Estimated by a model fitted to DFT

[ML-predicted HSE06] Hf0.5Zr0.5O2 in hafnia's polar orthorhombic form, with Hf and Zr in alternate (001) planes, Li interstitial as a nearest neighbour of a single K atom replacing Zr (remark: shallow levels aren't counted): charge transition level (+1/0) below the conduction band minimum = 4.67 eV